Crystal & Space group & Theory & Pugh ratio (K/G) \\
\hline
Fe$_2$Pt$_3$Mn & Cmmm, orthorhombic & ML-r²SCAN & 2.3 \\
Y5Ga3Pt3Pb & P21/m & ML-r²SCAN & 2.6 \\